These calculated values have been blurred a little, so none is exact

According to approximate HSE06, a N_O substitution paired with Si in place of one Ge atom in α-quartz GeO2 in P3121 has a fixed-charge binding energy for N_O(+1) + Si_Ge(0) → N_O–Si_Ge(+1) of -0.21 eV.